Source of all values: a machine-learned model estimating the named method's output, not calculations or measurements. Some random noise has been added.

We consider Ir(001) in contact with YVO<sub>4</sub>(100) (zircon structure) across an interface containing 2.2e14 Al atoms per square centimetre (remark: not checked against measurements), for which the surrogate r2SCAN relaxed work of separation is 0.7 J m⁻².
Density functional theory with surrogate r2SCAN puts the work of separation after relaxation for Sr(001) deposited over S impurities at 8.7e14 cm⁻² on Zr-terminated ZrB<sub>2</sub>(0001) (aluminium diboride structure) (remark: not checked against measurements) at 0.49 J m⁻².
For the relaxed work of separation of NiAl(110) bonded to TaN(110) (rock salt structure) with 7.3e14 Mn atoms per square centimetre in between (remark: this method has passed no lab check, and failed one on pairs that react), surrogate r²SCAN+rVV10 yields 4.26 J m⁻².
[surrogate r2SCAN] The separation energy per unit area (after relaxation, impurity kept on the side that minimizes the energy) for the Cu(111)/TiO2-terminated SrTiO<sub>3</sub>(001) (cubic perovskite structure) interface with H at an areal density of 10.5 nm^-2 (remark: not checked against measurements) is about 0.42 J m⁻².
Our surrogate r2SCAN estimate of the work of separation after relaxation for Ba(110) on N-terminated Ti<sub>3</sub>AlN(001) (antiperovskite structure) with 7.4 atoms of C per square nanometre between them (remark: not checked against measurements) is 1.6 J m⁻².
The relaxed work of adhesion obtained with surrogate r²SCAN+rVV10 for MgF<sub>2</sub>(110) (rutile structure) covered first with a sheet density of 9.1e14 H atoms per cm² and then with In(101) (remark: this method failed a lab check: a work of adhesion's change between two substrates) is 0.3 J m⁻².
When an interface holding P at 3/4 monolayer coverage between Au(111) and V-terminated SrVO<sub>3</sub>(001) (cubic perovskite structure) (remark: not checked against measurements) is treated with surrogate r2SCAN, the interfacial work of separation (both surfaces relaxed, impurity retained by the one that binds it more strongly) is about 0.3 J m⁻².
For a system consisting of Cu(111) deposited over 9.0 atoms of Cl per square nanometre on ZrC(001) (rock salt structure) (remark: not checked against measurements), the surrogate r2SCAN relaxed interfacial work of separation is 0.86 J m⁻².
